{"formula": "triclinic KCeTiO₄ (potassium cerium titanium oxide)", "sg": "P1̄, triclinic", "xc": "ML-r2SCAN+U shifted to the HSE06 gap", "Δn(λ → ∞)": 0.072}
{"formula": "monoclinic Cu₂ZnHfTe₄ (copper zinc hafnium telluride)", "sg": "P2₁, monoclinic", "xc": "ML-r2SCAN+rVV10 and r2SCAN", "highest figure of merit for piezoelectric energy harvesting [GPa]": 0.18}
{"formula": "orthorhombic Ca₂N₃Sb", "sg": "Cmc2₁, orthorhombic", "xc": "ML-DFT-r2SCAN", "conduction-band effective mass along c [m₀]": 0.33}
{"formula": "hexagonal ScTe (scandium telluride)", "sg": "P6₃/mmc, hexagonal", "xc": "ML-DFT-r2SCAN", "first (lowest) plasmon energy [eV]": 16.4}
{"formula": "monoclinic Bi₄MoO₁₆Sn₃Sr", "sg": "P2₁, monoclinic", "xc": "ML-r2SCAN+rVV10 and r2SCAN", "polaron effective mass m*_p (electron) [m₀]": 4.5}
{"formula": "(111)-oriented cubic BiO₆Ra₂Sb surface", "sg": "Fm3̄m, cubic", "xc": "ML-DFT-r2SCAN", "occupied surface-state energy relative to the VBM [eV]": 0.146}
{"formula": "triclinic RbPb₂MnBr₈ (rubidium lead manganese bromide)", "sg": "P1̄, triclinic", "xc": "ML-r2SCAN+U+rVV10 shifted to the HSE06 gap", "direct absorption coefficient at 589 nm [per μm]": 4.8}
{"formula": "NaMgAs", "sg": "F-43m", "xc": "ML-DFT-r2SCAN", "bandgap (r2SCAN, SOC not included) [eV]": 1.67}
{"formula": "monoclinic Ba₃STe₂", "sg": "P2/c, monoclinic", "case": "at 300 K", "xc": "ML-r2SCAN+rVV10", "upper cut-off frequency enclosing 90% of the integrated spectral thermal conductivity κ(ω) [cm⁻¹]": 76}
{"formula": "LuNiRu4", "sg": "I-42m", "xc": "ML-DFT-r2SCAN", "net magnetic moment μ [μB per atom]": 0.017}
{"formula": "rhombohedral AgCaCr₂O₈ (silver calcium chromium oxide)", "sg": "R3c, rhombohedral", "xc": "ML-r2SCAN shifted to the HSE06 gap", "Δn(λ → ∞)": 0.225}
{"formula": "magnesium chloride (0001) grown on gold(111), coincidence cell 2", "xc": "ML-r2SCAN+rVV10", "smallest cross-interface atomic separation [angstrom]": 3.27}
{"formula": "tetragonal Y₂Ni₃CuGe₄ (yttrium nickel copper germanide)", "sg": "P4̄m2, tetragonal", "xc": "ML-DFT-r2SCAN", "ρ × λ (worst axis) [×10⁻¹⁶ Ω m²]": 16.6}
{"formula": "trigonal Ba₃Mg₂Au₂Sb₄ (barium magnesium gold antimonide)", "sg": "P3̄m1, trigonal", "xc": "ML-r2SCAN+rVV10", "conduction-band effective mass along c [m₀]": 2.22}
{"formula": "trigonal intermetallic Y₃TiAl₈", "sg": "P3m1, trigonal", "xc": "ML-DFT-r2SCAN", "estimated band gap with SOC [eV]": 0.00}
{"formula": "tetragonal intermetallic BaAu₂LaSn", "sg": "P4/nmm, tetragonal", "xc": "ML-DFT-r2SCAN", "universal anisotropy index A^U": 0.46}